Values estimated by a neural network

According to ML-DFT-r2SCAN, Ba₅ZnIn₄ in P4/mmm has an imaginary dielectric function ε2 (interband only) at 3 eV of 4.45.